{"compound": "tetragonal KCu₂O₄", "space_group": "I4₁/a", "method": "ML-r²SCAN", "lateral contraction ratio ν": 0.324}
{"compound": "triclinic V₂AgF₁₂", "space_group": "P1̄", "method": "ML-r²SCAN+rVV10", "lateral contraction ratio ν": 0.293}
{"compound": "trigonal Ga₆Se₇", "space_group": "P3m1", "method": "ML-r²SCAN+rVV10", "lateral contraction ratio ν": 0.250}
{"compound": "SrAg2SnS4", "space_group": "I222", "method": "ML-r²SCAN", "lateral contraction ratio ν": 0.331}